ML-DFT (r2SCAN) predicts that Ba3Te4RhSe in P213, No. 198 (at 300 K) has a lattice thermal diffusivity of 0.41 mm²/s. ML-DFT (r2SCAN) gives CoZn3S4 in P-43m, No. 215 (at 300 K) a lattice thermal diffusivity of 17.1 mm²/s. ML-DFT (r2SCAN) gives AlYMnS4 in Imma, No. 74 (at 300 K) a lattice thermal diffusivity of 2.58 mm²/s. ML-r2SCAN+U predicts that Sr3Cr2O6 in R-3c (at 300 K) has a lattice thermal diffusivity of 2.42 mm²/s. ML-DFT (r2SCAN) gives HYW2O8 in Cc, No. 9 (at 300 K) a lattice thermal diffusivity of 0.84 mm²/s. ML-DFT (r2SCAN) predicts that SrBa2TeO6 in Fm-3m, No. 225 (at 300 K) has a lattice thermal diffusivity of 0.70 mm²/s. ML-r2SCAN+rVV10 predicts that AlCd4PTe4 in F-43m, No. 216 (at 300 K) has a lattice thermal diffusivity of 3.20 mm²/s. ML-DFT (r2SCAN) gives aluminum tantalate in C2/c, No. 15 (at 300 K) a lattice thermal diffusivity of 4.0 mm²/s.